Machine-learning estimates, not calculations

Task: estimate the ML-estimated HSE06 result for N on O's site next to Sn on Hf's site in monoclinic HfO2.
Answer: binding energy (positive if they attract) (N_O(-1) + Sn_Hf(0) → N_O–Sn_Hf(-1)) 0.3 eV

Task: estimate the ML-estimated HSE06 result for the Fe_i-N_i pair in w-AlN (remark: shallow levels aren't counted).
Answer: location of ε(+1/0) above the valence band edge 2.43 eV

Task: estimate the ML-r2SCAN result for sulfur migration by the interstitial mechanism in SiC [F-43m] (3C, charge -2).
Answer: hopping barrier for long-range diffusion 1.85 eV

Task: estimate the ML-estimated HSE06 result for substitutional C on the N sublattice paired with a N interstitial in wurtzite GaN.
Answer: E_B (neutral) 2.59 eV

Q: What does ML-estimated HSE06 give for the nearest-neighbour configuration of a single W atom replacing Ga and N at a site normally held by As in zinc-blende GaAs [F-43m]?
A: The binding energy for N_As(0) + W_Ga(+2) → N_As–W_Ga(+2) is 0.12 eV.

Task: estimate the estimated HSE06 result for B on Si's site next to Be on Si's site in α-quartz SiO2.
Answer: binding energy associated with B_Si(0) + Be_Si(+1) → B_Si–Be_Si(+1) 1.58 eV

Task: estimate the surrogate r2SCAN result for Zr-site Mg with an adjacent Zr vacancy, q = -6 in ZrO2 (tetragonal).
Answer: migration energy 2.6 eV

Q: What does surrogate HSE06 give for Se on N's site next to a vacancy of O in Si2N2O [Cmc21] (remark: shallow levels aren't counted)?
A: The transition level above valence band (-2/-3) is 6.59 eV.

Task: estimate the ML-predicted HSE06 result for interstitial Ni beside Sb replacing an Al atom in α-Al2O3.
Answer: E_B (neutral) 0.93 eV

Q: What does ML-estimated HSE06 give for a single Mn atom replacing Hf with Mg substituting for Si as its nearest neighbour in HfSiO4 [I41/amd] (remark: shallow levels aren't counted)?
A: The (-3/-4) level measured from the valence band maximum is 4.95 eV.

Task: estimate the ML-predicted HSE06 result for the nearest-neighbour pair of La occupying one Ga site and substitutional P on the O site in β-Ga2O3 (remark: shallow levels aren't counted).
Answer: thermodynamic +1/0 level above the valence band 2.77 eV

Q: What does ML-r2SCAN give for Ta_int^+2 in AlAs (zinc-blende)?
A: The rate-limiting migration barrier is 2.07 eV.

Task: estimate the ML-HSE06 result for the +2 state of interstitial Ca in Hf0.5Zr0.5O2 in hafnia's polar orthorhombic form, with Hf and Zr in alternate (001) planes.
Answer: long-range migration barrier 2.12 eV

Q: What does ML-predicted HSE06 give for W on the In site next to a C_i interstitial in cubic InP [F-43m] (remark: shallow levels aren't counted)?
A: The energy of the +3/+2 transition below the conduction band bottom is 1.3 eV.